ML-DFT (r2SCAN) predicts that SrPd4Au (F-43m) has a formation enthalpy of -0.39 eV/atom.
ML-DFT (r2SCAN) gives Ti6Co2N (C2/m) a formation enthalpy of -0.60 eV/atom.
ML-DFT (r2SCAN) gives Sc2Zn3InPb12N6 (P4/m) a formation enthalpy of -0.21 eV/atom.
ML-r²SCAN+U gives BaNi20PIr3O28 (P-1) a formation enthalpy of -1.27 eV/atom.
ML-DFT (r2SCAN) gives BaCu2Zn (R3m) a formation enthalpy of -0.11 eV/atom.
ML-DFT (r2SCAN) gives YCoSiN (P4/nmm) a formation enthalpy of -1.21 eV/atom.
ML-r²SCAN+rVV10 gives C16H8F3NS3 (P1) a formation enthalpy of -0.09 eV/atom.
ML-DFT (r2SCAN) gives LaY2Ir (Cmcm) a formation enthalpy of -0.54 eV/atom.
ML-DFT (r2SCAN) gives SrZnSbF (P4/nmm) a formation enthalpy of -1.97 eV/atom.
ML-DFT (r2SCAN) predicts that ordered LaCu2Ga1.5Al0.5 (P-1) has a formation enthalpy of -0.46 eV/atom.
ML-DFT (r2SCAN) gives HfV2Pd9 (P4/mmm) a formation enthalpy of -0.48 eV/atom.
ML-DFT (r2SCAN) predicts that AlNi2 (I4/mmm) has a formation enthalpy of -0.41 eV/atom.